Estimates, from a fitted model

Each compound, then its ML-estimated formation enthalpy [eV/atom]
Ge3 Mn5 O1 is -0.46
Nb3Sn3As7 is -0.39
Cu1 K1 O3 Pr1 is -2.25
Ba1 O7 Sr2 Zr2 is -3.56
Cs3SbS3 is -1.16
Ag7Yb4As6 is -0.62
Bi2 Sn1 is -0.03
KSn2Cl5 is -1.40
Cs2 O2 Pt1 is -1.21
H2 Na8 O14 S7 is -1.62
Cs3K(MoO4)2 is -2.24
Nb2 Zr1 is -0.05
P3 Rh2 is -0.66
CSe2 is 0.55
Co3 P1 is -0.40
TiIrO4 is -2.03
Ho2 P1 S1 is -2.08
Ge0.79Sn0.21 is 0.02
Au1 Pb4 is -0.02
N5 Pr1 Zr3 is -1.82
BaSn0.95Ge0.05F4O0.08 is -3.24
Mg0.9Hg0.1S0.968 is -1.57
CaCo2 is -0.04
LiAlH2CO5 is -2.07
Mo1 Pd3 is -0.08
Li16.32Ag0.1Si4 is -0.24
GdP0.04N0.96O4 is -1.90
Cs1 F3 O2 Y2 is -3.87
Na0.9K0.1F is -2.98
Ba1 Ce2 N4 Zn1 is -1.25
Rb2NaCeCl6 is -2.44
Eu1 I1 (P42/ncm) is -1.56